Task: estimate the ML-r2SCAN meta-GGA result for Co5SnTi6 (#71).
Answer: saturation magnetization 0.343 T

Task: estimate the ML-r2SCAN meta-GGA result for GaNiZr (#190).
Answer: transverse speed of sound 3.20 km s⁻¹

Task: estimate the ML-r2SCAN meta-GGA result for ReRh2Ti3 (#143).
Answer: spin-orbit-corrected formation energy per atom -0.69 eV atom⁻¹

Task: estimate the ML-r²SCAN+rVV10 result for cubic GaSb(100) on a c-BN(110) substrate.
Answer: interface dipole potential -0.16 eV

Task: estimate the ML-r2SCAN meta-GGA result for Lu2WO6 (P2/c).
Answer: elastic stiffness C13 126 GPa

Task: estimate the ML-r2SCAN meta-GGA result for Ag2Ba3Ca2 (#12).
Answer: C_abs/V of a small sphere in water (700–1350 nm) 7.21 μm²/μm³

Q: What does ML-r²SCAN shifted to the HSE06 gap + SOC give for LaNpO5 (Immm)?
A: The refractive index extrapolated to infinite wavelength is 2.02.

Task: estimate the ML-r²SCAN+rVV10 result for BaSnTe2 (#21) (temperature: 300 K).
Answer: median speed of heat-carrying phonons 1.29 km s⁻¹